Formula	Symmetry	System	Functional	Result
Pt<sub>2</sub>ScSi<sub>2</sub>(100)	I4/mmm	-	ML-RPBE	adsorption energy of CO calculated with the RPBE functional -0.93 eV
TiFe3Nb6	P21/m	(010) surface	an ML model of the study of adsorption in HSE06+D4 (starting from r2SCAN's structures)	energy change on hydrogen adsorption using the HSE06 hybrid functional with Grimme's D4 dispersion -1.19 eV